Surrogate-model predictions

We ran estimated HSE06 on interstitial Al next to interstitial Fe in wurtzite AlN (P63mc) and found that its charge-neutral pair binding energy is 1.12 eV.
We ran estimated HSE06 on an interstitial H atom immediately neighbouring substitutional As on the F site in fluorite CaF2 (remark: shallow levels aren't counted) and found that its thermodynamic -1/-3 level above the valence band is 8.12 eV.
When substitutional magnesium on the silicon sublattice paired with a Re_Si substitution in 4H-SiC is calculated with ML-predicted HSE06 (remark: shallow levels aren't counted), the transition level for 0/-1 relative to the VBM is 1.57 eV.
We ran surrogate HSE06 on Br on O's site next to I on O's site in rutile SnO2 and found that its equilibrium binding energy at the valence band's top is -0.93 eV.
We ran surrogate HSE06 on a complex of a Si_N substitution and a Te atom occupying a N site in β-Si3N4 (remark: shallow levels aren't counted) and found that its transition level above valence band (0/-2) is 4.95 eV.
When the B_Si-V_Si pair in alpha-quartz SiO2 is calculated with ML-estimated HSE06 (remark: shallow levels aren't counted), the +1/0 level relative to the VBM is 0.7 eV.
When substitutional sulfur on the oxygen sublattice paired with a nitrogen atom at an interstitial site in monoclinic ZrO2 (P21/c) is calculated with ML-HSE06, the energy gain upon S_O(+6) + N_i(+2) → S_O–N_i(+8) is -1.35 eV.
When the Cl_i-Fe_i complex in silicon is calculated with ML-estimated HSE06 (remark: shallow levels aren't counted), the transition level above valence band (+1/0) is 0.98 eV.
We ran estimated HSE06 on a nearest-neighbor pair of a tin atom occupying an indium site and molybdenum in place of one indium atom in zinc-blende InP (F-43m) and found that its pair binding energy (Mo_In(+1) + Sn_In(+1) → Mo_In–Sn_In(+2)) is -0.2 eV.
When the Sc_Hf-Co_i complex in polar orthorhombic HfO2 is calculated with ML-predicted HSE06 (remark: shallow levels aren't counted), the thermodynamic +2/+1 level above the valence band is 1.84 eV.
When Ca on the Al sublattice adjacent to one Li atom in place of a host Al atom in α-Al2O3 (R-3c) is calculated with estimated HSE06, the neutral complex dissociation energy is 1.48 eV.
When substitutional K on the Ge sublattice paired with Nb replacing a Ge atom in germanium is calculated with estimated HSE06, the reaction energy gain for K_Ge(-2) + Nb_Ge(+1) → K_Ge–Nb_Ge(-1) is 1.29 eV.
We ran ML-predicted HSE06 on a nearest-neighbor pair of Y substituting for Ce and Na on the Ce site in fluorite CeO2 (remark: shallow levels aren't counted) and found that its transition level above valence band (0/-1) is 0.9 eV.
When the Si_Zr-O_i pair in HfZrO4 (Pc) (an ordered alloy) is calculated with estimated HSE06, the stabilization energy of the pair in Si_Zr(+1) + O_i(0) → Si_Zr–O_i(+1) is 1 eV.
When substitutional Se on the N sublattice beside a F_N substitution in bulk hexagonal BN is calculated with estimated HSE06 (remark: shallow levels aren't counted), the transition level above valence band (+3/+2) is 1.48 eV.
We ran estimated HSE06 on Ga on N's site next to Ge on Ga's site in wurtzite GaN (P63mc) and found that its charge-neutral pair binding energy is 2.04 eV.